Estimated by a model fitted to DFT

ML-predicted r²SCAN+rVV10 predicts that Pm-3m Sc3InN(110)/Fm-3m KCl(110) (remark: this method failed a lab check: work of separation) has an interfacial work of separation of 0.91 J/m2.
ML-predicted r²SCAN+rVV10 predicts that Pm-3m VTc(111)/Fd-3m Bi2Ru2O7(111) has an interfacial work of separation of 3.79 J/m2.
ML-predicted r²SCAN+rVV10 predicts that a NiAl(110)/V2C(110) (ζ-Fe2N type) stack (remark: this method has passed no lab check, and failed one on pairs that react) has an interfacial work of separation of 3.59 J/m2.
ML-predicted r²SCAN+rVV10 gives Pm-3m ZrRu(100) on P63/mmc Lu(10-11) an interfacial work of separation of 5.17 J/m2.
ML-predicted r²SCAN+rVV10 gives a Mo(110)/Ca-terminated CaSnO3(010) (orthorhombic perovskite type) stack (remark: this method failed a lab check: a work of adhesion's change between two substrates) an interfacial work of separation of 1.46 J/m2.
ML-predicted r²SCAN+rVV10 gives Cmcm ZrGe2(001) on Cmcm ZrSi2(001) an interfacial work of separation of 3.23 J/m2.
ML-predicted r²SCAN+rVV10 predicts that Pm-3m Pd3Sn(100)/R-3m Ca2AsI(10-14) (remark: this method failed a lab check: work of separation) has an interfacial work of separation of 1.71 J/m2.
ML-predicted r²SCAN+rVV10 predicts that Pm-3m TlBr(100)/I-42m Zr3GeO8(001) has an interfacial work of separation of 0.23 J/m2.
ML-predicted r²SCAN+rVV10 gives R-3c Al2O3(01-12)/R-3c IrF3(01-12) an interfacial work of separation of 1.91 J/m2.
ML-predicted r²SCAN+rVV10 predicts that F-43m BAs(110)/Im-3 IrSb3(110) has an interfacial work of separation of 1.59 J/m2.
ML-predicted r²SCAN+rVV10 gives Pm-3m ScPt3(100) on I4/mmm K2MgH4(001) (remark: this method failed a lab check: work of separation) an interfacial work of separation of 1.33 J/m2.
ML-predicted r²SCAN+rVV10 predicts that I4/mmm Gd2BiO2(103)/I4/mmm Dy2O2Te(103) (remark: this method failed a lab check: work of separation) has an interfacial work of separation of 1.41 J/m2.
ML-predicted r²SCAN+rVV10 predicts that P6/mmm TaB2(10-11)/P-4m2 CdZnTe2(001) [zincblende (100)] (remark: this method failed a lab check: work of separation) has an interfacial work of separation of 1.01 J/m2.
ML-predicted r²SCAN+rVV10 gives I41/amd TbAsO4(110)/I4/mmm CaO2(001) an interfacial work of separation of 0.85 J/m2.
ML-predicted r²SCAN+rVV10 gives Cmmm Ta5B6(010)/Pmn21 AgCu2PS4(110) (remark: this method failed a lab check: work of separation) an interfacial work of separation of 1.49 J/m2.
ML-predicted r²SCAN+rVV10 predicts that Fm-3m Co2MnSi(110) on Pm-3m MgPd(110) has an interfacial work of separation of 3.12 J/m2.
ML-predicted r²SCAN+rVV10 predicts that P63/mmc Ti2AlN(0001)/Pnnm Pd2B(110) has an interfacial work of separation of 4.07 J/m2.
ML-predicted r²SCAN+rVV10 predicts that Fm-3m HgF2(110)/P42/mnm CoF2(110) has an interfacial work of separation of 0.78 J/m2.
ML-predicted r²SCAN+rVV10 gives Fd-3m ZrMo2(111)/P63/mmc Os(10-11) an interfacial work of separation of 6.34 J/m2.
ML-predicted r²SCAN+rVV10 gives Pmn21 WTe2(001) on Pm-3m LaPb3(111) an interfacial work of separation of 0.57 J/m2.
ML-predicted r²SCAN+rVV10 gives Fm-3m Co2MnSi(111)/I4/mmm MoSi2(110) an interfacial work of separation of 4.02 J/m2.
ML-predicted r²SCAN+rVV10 gives Fm-3m Pt(111)/P63mc CdS(0001)A (remark: this method failed a lab check: work of separation) an interfacial work of separation of 1.81 J/m2.
ML-predicted r²SCAN+rVV10 gives an Y(0001)/TaN-terminated TaN(10−11) (tungsten carbide structure) stack (remark: this method has passed no lab check, and failed one on pairs that react) an interfacial work of separation of 3.62 J/m2.
ML-predicted r²SCAN+rVV10 gives P63/mmc Zn(10-10)/P42/mnm SnO2(101) (remark: this method failed a lab check: work of separation) an interfacial work of separation of 1.24 J/m2.
ML-predicted r²SCAN+rVV10 gives Pm-3m ScPd3(110)/I4/m Zr5Te4(110) an interfacial work of separation of 2.21 J/m2.
ML-predicted r²SCAN+rVV10 predicts that P6/mmm HfB2(0001)/Fm-3m PbF2(111) (remark: this method failed a lab check: work of separation) has an interfacial work of separation of 2.32 J/m2.
ML-predicted r²SCAN+rVV10 gives I4/mcm Pt3Ge(101) on I-4 Ti3Ge(101) an interfacial work of separation of 4.52 J/m2.
ML-predicted r²SCAN+rVV10 predicts that Im-3m Fe(111)/P21/m MoTe2(001) has an interfacial work of separation of 1.52 J/m2.
ML-predicted r²SCAN+rVV10 gives P21/c Pb2O3(10-1)/P63/mmc InGaO3(0001) an interfacial work of separation of 1.21 J/m2.
ML-predicted r²SCAN+rVV10 gives P-3m1 Ta2C(0001) on Pnma IrSi(010) an interfacial work of separation of 5.29 J/m2.
ML-predicted r²SCAN+rVV10 predicts that Fm-3m MgSe(100)/Pm-3m PbTiO3(110) has an interfacial work of separation of 1.05 J/m2.
ML-predicted r²SCAN+rVV10 gives a Cd(0001)/GeO2(100) (rutile structure) stack (remark: this method failed a lab check: a work of adhesion's change between two substrates) an interfacial work of separation of 0.53 J/m2.